Within ML-r²SCAN with HSE06 band edges, a S interstitial (S_i) in cubic CaMg3S4 (P-43m) (under the most favorable growth conditions for the defect) (remark: further charges may be stable) is found to have a formation energy ΔEf with the Fermi level at the center of the bandgap of 1.1 eV.
Within ML-HSE, monoclinic BaO16Sm2W4 (C2/c) (remark: 4f levels left out) is found to have a predicted band gap of 5.3 eV.
Within ML-r²SCAN+rVV10, rhombohedral In3Li3Sn5 (R-3m) is found to have a predicted band gap of 0.0 eV.
a GaN channel with an a-Sr0.7Al0.3O1.59N0.18 dielectric was studied in ML-r²SCAN with hybrid band edges (remark: a learned potential made the glass; this method failed a lab check), where its conduction band offset Ec(insulator) − Ec(semiconductor) equals 1.7 eV.
the Ca0.5Sr0.5SnO3/KNbO3 heterojunction, (001) orientation, at the in-plane lattice constant of NaSbO3 was studied in an ML model of a dielectric-dependent hybrid + SOC (remark: this method failed a lab check), where its valence band offset Ev(first layer) − Ev(second layer) equals -0.6 eV.
rhombohedral Mg2N3Zr2 (R-3m) was studied in ML-r²SCAN, where its modulus of rigidity equals 74 GPa.
Within ML-r²SCAN+rVV10, ZnSnTe2 (P3m1) is found to have a mh of 0.4 m0.
Within ML-r²SCAN with HSE06 band edges, an Er vacancy defect (VEr) in orthorhombic ErS2ScSe (Pnma) (under the most favorable growth conditions for the defect) (remark: further charges may be stable) is found to have a formation energy ΔEf with the Fermi level at the center of the bandgap of 1.3 eV.